Surrogate-model predictions

tetragonal PaAs₂(001) covered by fcc Pt(100) by ML-r²SCAN+rVV10 → work of separation 3.77 J/m²
Fm-3m Al(111) on I4/mmm RbAgO(101) by ML-r²SCAN+rVV10 (remark: this method failed a lab check: work of separation) → work of separation 0.39 J/m²
P3121 IrGe4(10-11) on Fm-3m PbSe(100) by ML-r²SCAN+rVV10 (remark: this method failed a lab check: work of separation) → work of separation 0.78 J/m²
γ′-Cu₃Al(001) covered by WC-type MoP(0001) by ML-r²SCAN+rVV10 → work of separation 3.94 J/m²
tetragonal Mo₃B₂(110) covered by tetragonal NbAs(101) by ML-r²SCAN+rVV10 → work of separation 4.09 J/m²
cubic BaNbO₃(100) covered by hexagonal Ta₂AlC(0001) by ML-r²SCAN+rVV10 → work of separation 2.71 J/m²
cubic Li₂Se(111) covered by L12 VRh₃(110) by ML-r²SCAN+rVV10 (remark: this method failed a lab check: work of separation) → work of separation 1.63 J/m²
orthorhombic InBr(010) covered by hexagonal Tc(101̄0) by ML-r²SCAN+rVV10 (remark: this method failed a lab check: work of separation) → work of separation 1.5 J/m²